These calculated values have been blurred a little, so none is exact

{"compound": "monoclinic HfO2", "space_group": "P21/c", "system": "Mg on Hf's site next to Sn on Hf's site", "method": "approximate HSE06", "association energy (Mg_{Hf}[2−] + Sn_{Hf}[2−] → (Mg_{Hf}-Sn_{Hf})[4−], isolated defects minus complex) [eV]": -0.68}
{"compound": "wurtzite GaN", "space_group": "P63mc", "system": "iron–zinc complex (Fe_{Ga}–Zn_{Ga})", "method": "approximate HSE06", "association energy (p-type limit, EF = Ev, isolated defects minus complex) [eV]": 0.15}
{"compound": "ordered Hf0.5Zr0.5O2", "space_group": "Pc", "system": "tantalum–oxygen complex (Ta_{Hf}–O_{i}), ordered alloy phase", "method": "approximate HSE06", "association energy (Ta_{Hf}[0] + O_{i}[2−] → (Ta_{Hf}-O_{i})[2−], isolated defects minus complex) [eV]": 0.46}